Learned estimates of DFT results for possibly hypothetical materials:

At the ML-r2SCAN+rVV10 level, hexagonal ZnS (0001)A [4H polytype] with a TaO<sub>2</sub> (110) overlayer shows a d<sub>min</sub> (film–substrate) of 1.98 Å.
At the ML-DFT (r2SCAN) level, Al<sub>3</sub>IrTi [#221] shows a spin-orbit-corrected cohesive energy E<sub>coh</sub> of 5.05 eV atom⁻¹.
At the ML-r2SCAN + spin-orbit coupling level, InScLa<sub>2</sub>S<sub>6</sub> [#8] shows a r2SCAN band gap with spin-orbit coupling of 1.86 eV.
According to ML-DFT (r2SCAN), ZnCu<sub>2</sub>Sc<sub>2</sub> [#71] has a vibrational Helmholtz free energy at 50 K of 28.1 meV per atom.
According to ML-DFT (r2SCAN), Ti3Mn2Pt7W2 [P222] has an optical reflectivity R at 450 nm of 55.2 %.
According to ML-DFT (r2SCAN), Ni7As3 [C2/m] has a spin polarisation of the current of 21 %.
At the ML-DFT (r2SCAN) level, ScLa<sub>2</sub>Ra [#166] shows a smallest eigenvalue of the unscreened plasma frequency tensor of 2.31 eV.
According to ML-DFT (r2SCAN), FeSc [#129] has a C<sub>12</sub> of 52 GPa.
According to ML-r2SCAN+rVV10, C<sub>3</sub>H<sub>8</sub>S<sub>2</sub> [#14] (at 300 K) has a heat-capacity-weighted mean anharmonic linewidth relative to frequency (%) of 6.23.
According to ML-DFT (r2SCAN), BiCaO<sub>2</sub>Cl [#63] has a vibrational Helmholtz free energy at 600 K of -116 meV per atom.
At the ML-DFT (r2SCAN) level, zirconium tungstate (ZrW<sub>2</sub>O<sub>8</sub>) [#198] shows an average phonon frequency ⟨ω⟩ of 377 1/cm.
According to ML-hybrid DFT (HSE06), W<sub>9</sub>TaLiFrSe<sub>6</sub>S<sub>14</sub> [#12] has an estimated E<sub>g</sub>^dir of 1.11 eV.
At the ML-DFT (r2SCAN) level, AuRh<sub>9</sub>SnTi<sub>5</sub>Hf<sub>2</sub> [#156] shows an unscreened Drude ħω_p of 2.70 eV.
According to ML-hybrid DFT (HSE06), MoCsAsO<sub>6</sub> [#46] has an estimated smallest direct gap including spin–orbit coupling (SOC) of 3.56 eV.
At the ML-DFT (r2SCAN) level, VPt2Zn [P4/mmm] shows a spin polarisation of the current of 2 %.
At the ML-r2SCAN+rVV10 level, K2ReBr2Cl4 [I4/mmm] shows a m<sub>dh</sub>* of 3.63 m₀.